Estimates for ideal, clean interfaces

With ML-predicted r²SCAN+rVV10, we obtain for Pm-3m SmRh(111) on Im-3m Fe(110) a work of separation of 3.4 J/m². With ML-predicted r²SCAN+rVV10, we obtain for the Pm3̄m Ni₃Ge(100)/P3̄m1 PtTe₂(0001) interface a work of separation of 2.48 J/m². With ML-predicted r²SCAN+rVV10, we obtain for the P6₃/mmc Tb(101̄0)/P4/nmm WO₃(001) interface (remark: this method failed a lab check: work of separation) a work of separation of 4.06 J/m². Calculations on La(111) on ZrSi(111) (FeB structure) with ML-predicted r²SCAN+rVV10 (remark: this method has passed no lab check, and failed one on pairs that react) yield a work of separation of 2.35 J/m². Calculations on R-3m AgInO2(11-20) on R-3m RbErS2(10-14) with ML-predicted r²SCAN+rVV10 yield a work of separation of 0.89 J/m². Calculations on P-3m1 Co2AlSi2(11-20) on Fm-3m CeO2(110) with ML-predicted r²SCAN+rVV10 (remark: this method failed a lab check: work of separation) yield a work of separation of 1.68 J/m². With ML-predicted r²SCAN+rVV10, we obtain for the P4/mbm Ta₃B₂(100)/P6₃/m Nb₃Se₄(101̄0) interface a work of separation of 2.06 J/m². With ML-predicted r²SCAN+rVV10, we obtain for the F4̄3m SiC(100)/Pbam PbZrO₃(001) interface a work of separation of 3.38 J/m². Calculations on the F4̄3m GaSb(110)/Fd3̄m Si(110) interface with ML-predicted r²SCAN+rVV10 yield a work of separation of 1.61 J/m². With ML-predicted r²SCAN+rVV10, we obtain for the Cmcm ScGe₂(001)/P3̄m1 Sb₂Te(0001) interface a work of separation of 0.77 J/m². With ML-predicted r²SCAN+rVV10, we obtain for Im-3m Fe(110) on Fm-3m Co2MnGe(100) a work of separation of 5.09 J/m². Calculations on the F4̄3m AgI(110)/Pm3̄m CsPbF₃(100) interface with ML-predicted r²SCAN+rVV10 yield a work of separation of 0.27 J/m². Calculations on the Cmcm CaTi₂O₄(021)/Imma BaAg₂(011) interface with ML-predicted r²SCAN+rVV10 yield a work of separation of 1.68 J/m². Calculations on P42/mnm IrO2(110) on F-43m GaN(100) with ML-predicted r²SCAN+rVV10 (remark: this method failed a lab check: work of separation) yield a work of separation of 4.48 J/m². Calculations on the Fm3̄m YB₁₂(111)/F4̄3m BN(111)B interface with ML-predicted r²SCAN+rVV10 (remark: this method failed a lab check: work of separation) yield a work of separation of 4.52 J/m². With ML-predicted r²SCAN+rVV10, we obtain for Pm-3n Nb3Au(111) on P-62m CaAgAs(0001) (remark: this method failed a lab check: work of separation) a work of separation of 1.62 J/m². Calculations on Fm-3m Pb(110) on P-31m CaSb2O6(11-20) with ML-predicted r²SCAN+rVV10 (remark: this method failed a lab check: work of separation) yield a work of separation of 1.16 J/m². Calculations on the Pbam Ru₅Si₃(110)/I4̄2d ZnSiAs₂(110) interface with ML-predicted r²SCAN+rVV10 (remark: this method failed a lab check: work of separation) yield a work of separation of 2.83 J/m². Calculations on the I4/mmm BaO₂(001)/R3̄m NaLuS₂(101̄4) interface with ML-predicted r²SCAN+rVV10 yield a work of separation of 1.09 J/m². Calculations on the Pnma HfSi(210)/Pm3̄m LaSn₃(110) interface with ML-predicted r²SCAN+rVV10 yield a work of separation of 1.57 J/m². Calculations on the P2₁/c MoO₂(010)/P6₃/mmc CuS(0001) interface with ML-predicted r²SCAN+rVV10 yield a work of separation of 0.76 J/m². Calculations on P63/mmc AuSn(10-10) on Fm-3m LiI(111) with ML-predicted r²SCAN+rVV10 (remark: this method failed a lab check: work of separation) yield a work of separation of 0.37 J/m². With ML-predicted r²SCAN+rVV10, we obtain for Fm-3m Th(111) on P63/mmc AlTi4N3(0001) a work of separation of 3.25 J/m². With ML-predicted r²SCAN+rVV10, we obtain for W(110) on OsB2(210) (ruthenium diboride structure) (remark: this method has passed no lab check, and failed one on pairs that react) a work of separation of 4.72 J/m².